crystal	symmetry	functional	square root of the mean-square Fermi velocity [×10⁵ m/s]
hexagonal Hf$_2$Pt$_3$Ni	P6$_3$/mmc, #194	ML-DFT-r2SCAN	3.1
monoclinic Pa$_3$Sn$_4$	P2$_1$/m, #11	ML-r2SCAN+rVV10	1.9
Ti4Ni15Zn	P4/mmm	ML-DFT-r2SCAN	3.0
hexagonal Zn$_3$In$_2$Ga$_{15}$S	P6$_4$22, #181	ML-DFT-r2SCAN	7.6
monoclinic Pt$_3$Zn$_6$Ga$_2$	C2/m, #12	ML-DFT-r2SCAN	8
orthorhombic LaRhZn$_2$	Cmcm, #63	ML-DFT-r2SCAN	5.0
monoclinic Ca$_3$Ag$_7$Ga$_4$	C2/m, #12	ML-DFT-r2SCAN	5.8
monoclinic Mg$_9$Cu$_3$Si$_{30}$Ni$_6$Pd$_{10}$	Cm, #8	ML-DFT-r2SCAN	5.5
Ca3Ir2In4	P-6	ML-DFT-r2SCAN	4.2
orthorhombic Hf$_5$Ta$_3$Nb$_2$W$_{30}$	Imma, #74	ML-DFT-r2SCAN	6.4
monoclinic La$_6$IrAs$_2$Se$_3$	C2/m, #12	ML-r2SCAN+rVV10	2.8
Ca2Au3Al6	Cmcm	ML-DFT-r2SCAN	6.0
TaZn4Ag2F	P4/mmm	ML-DFT-r2SCAN	7.4
Hf3V5Zn4Rh2	P63mc	ML-DFT-r2SCAN	1.6
monoclinic Ba$_8$Sr$_3$Zn$_3$NiPd$_3$	C2/m, #12	ML-DFT-r2SCAN	2.7
monoclinic La$_6$Y$_5$Te$_2$P$_5$S$_2$	C2/m, #12	ML-r2SCAN+rVV10	4.4
rhombohedral GeBi$_3$	R$\bar{3}$m, #166	ML-r2SCAN+rVV10	9
tetragonal HfIr$_2$Pt	P4/mmm, #123	ML-DFT-r2SCAN	6.4
tetragonal Ir$_5$AgGa$_4$	P4/mmm, #123	ML-DFT-r2SCAN	7.4
orthorhombic La$_2$Pt$_3$Pd$_2$B$_4$	Fmmm, #69	ML-DFT-r2SCAN	3.9
monoclinic Ti$_2$Nb$_8$Rh	C2/m, #12	ML-DFT-r2SCAN	3.1
V8In15Ag3Pd2	P312	ML-DFT-r2SCAN	2.8
orthorhombic ZrMgGa$_2$Si	Imm2, #44	ML-DFT-r2SCAN	5.9
cubic Sc$_6$In$_4$SnGe$_3$Mo$_7$	I$\bar{4}$3m, #217	ML-DFT-r2SCAN	1.9
tetragonal SrSiTi$_2$Al	I$\bar{4}$m2, #119	ML-DFT-r2SCAN	2.8
hexagonal Sc$_5$Ge$_3$C	P6$_3$/mcm, #193	ML-DFT-r2SCAN	2.1
Cu2N3S3	P-1	ML-DFT-r2SCAN	2.2
orthorhombic Ba$_3$IrRh$_3$	Cmcm, #63	ML-DFT-r2SCAN	3.1
hexagonal AlPdSn	P$\bar{6}$2m, #189	ML-DFT-r2SCAN	9
monoclinic SrGaSi	C2/m, #12	ML-DFT-r2SCAN	6.1
monoclinic BaInSn	C2/m, #12	ML-DFT-r2SCAN	4.9
cubic CaMgCu$_2$Ge$_2$	I23, #197	ML-DFT-r2SCAN	6.2